Approximate values from a learned model (not simulated directly).

Co₄Mg₂Pd₃ in C2/m, monoclinic / ML-r2SCAN / interband ε2 (1.5 eV): 24.6
KO₈RuW₂ in C2/m, monoclinic / ML-r2SCAN shifted to the HSE06 gap / onset of direct absorption at 10 per μm: 2.30 eV
GdCoTeO6 in P312 / ML-r2SCAN+U shifted to the HSE06 gap / estimated onset above band gap: 0.121 eV
SrRh2Pt2 in I4/mmm, (103) surface / ML-r2SCAN / tensile surface stress averaged over directions: 1.22 N/m
LaO₉Sb₃ in P2₁/m, monoclinic / ML-r2SCAN / distance to the next conduction band: 1.28 eV
Al₃CaGaPt₅Sr₂ in P3m1, trigonal / ML-r2SCAN / colour CIELAB (L*): 80.3
Hf₄In₅Ir₂ in P2/m, monoclinic / ML-r2SCAN / highest plasma frequency: 4.33 eV
P6/mmm NdGa₂(0001) covered by Pm3̄m ZrIr₃(111) / ML-r2SCAN+rVV10 / contact potential: 0.66 eV